| crystal | functional | remark | result |
|---|---|---|---|
| amorphous Si30.2Y7.1O46.4N16.3 | ML-DFT (r2SCAN) | a learned potential made the glass | predicted band gap (tail states included) 3.70 eV |
| amorphous Te-As-Sb (29 at.% As and 9 at.% Sb, balance Te) | ML-r²SCAN+D3 | a learned potential made the glass | predicted Eg excluding tail states 0.94 eV |